Surrogate-model predictions

[ML-estimated r2SCAN+rVV10] cubic TiW(111) [bcc (111)] covered by trigonal Ti3O(0001): work of separation = 4.72 J/m²
[ML-estimated r2SCAN+rVV10] cubic TiPtSn(100) covered by cubic ScPtSb(100): work of separation = 3.03 J/m²